| compound | space group | system | method | result |
|---|---|---|---|---|
| trigonal Ca2Mg3AgAs4 (0001) | #164 | - | ML-RPBE | H adsorption energy (RPBE) -0.21 eV |
| orthorhombic Mn6BMo7 (211) | #74 | - | ML-RPBE | N adsorption energy (RPBE) -1.62 eV |
| cubic Ca6PbO8 (211) | #225 | - | an ML model of the study of adsorption in HSE06 (starting from r2SCAN's structures) | ΔE_ads(OH) at the HSE06 level -0.17 eV |
| monoclinic BiAg2Te3 (20-1) | #12 | - | an ML model of the study of adsorption in HSE06+D4 (starting from r2SCAN's structures) | energy of adsorption of CO from the D4-corrected HSE06 hybrid functional -0.25 eV |
| Cu2CoGa | Fm-3m | (110) surface | an ML model of the study of adsorption in HSE06+D4 (starting from r2SCAN's structures) | HSE06+D4 adsorption energy of hydrogen -0.64 eV |
| cubic LiTe2 (100) | #205 | - | ML-r2SCAN meta-GGA | O adsorption energy (r2SCAN) 1.34 eV |
| monoclinic Ca4C3 (100) | #12 | - | ML-r2SCAN meta-GGA | F adsorption energy (r2SCAN) -3.24 eV |
| Hf3Ta2CN4 | R-3m | (10-14) surface | ML-RPBE | Cl adsorption energy (RPBE) -2.08 eV |